Machine-learning estimates, not calculations

hexagonal Hf(101̄1) on a hexagonal Ta₂GaC(0001) substrate; ML-r2SCAN+rVV10; work of separation: 4.54 J/m²
orthorhombic HfSi(001) on an orthorhombic ZrO₂(110) substrate; ML-r2SCAN+rVV10 (remark: this method failed a lab check: work of separation); work of separation: 1.8 J/m²
hexagonal WC(101̄0) on a monoclinic Pt₅Se₄(001) substrate; ML-r2SCAN+rVV10; work of separation: 1.72 J/m²
Cmmm Nb5B6(010) on Fm-3m PbTe(100); ML-r2SCAN+rVV10 (remark: this method failed a lab check: work of separation); work of separation: 2.3 J/m²
P4/mmm NbIr(100) on Pnma LaGaO3(001); ML-r2SCAN+rVV10 (remark: this method failed a lab check: work of separation); work of separation: 3.08 J/m²
hexagonal WN(0001) on a cubic GeTe(111) substrate; ML-r2SCAN+rVV10 (remark: this method failed a lab check: work of separation); work of separation: 1.85 J/m²
rhombohedral KLaO₂(101̄4) on a rhombohedral NaRhO₂(0001) substrate; ML-r2SCAN+rVV10; work of separation: 0.65 J/m²
Pm-3m YPd3(100) on Fm-3m ScSb(100); ML-r2SCAN+rVV10; work of separation: 2.97 J/m²
P-3m1 Ba5Ta4O15(0001) on P-3m1 MgBe2N2(0001); ML-r2SCAN+rVV10; work of separation: 0.87 J/m²
P63/mmc Mg(10-10) on Fd-3m YRh2(111); ML-r2SCAN+rVV10; work of separation: 2.55 J/m²
cubic V(110) on a monoclinic Cu₆Sn₅(110) substrate; ML-r2SCAN+rVV10; work of separation: 3.31 J/m²
Pm-3m VRh3(110) on I4/mcm Nb5Ge3(211); ML-r2SCAN+rVV10; work of separation: 4.4 J/m²